Estimated by a model fitted to DFT

fcc Th(110)/monoclinic TaSe3(10-2) | ML-estimated r2SCAN+rVV10 | work of interfacial separation: 2.42 J m-2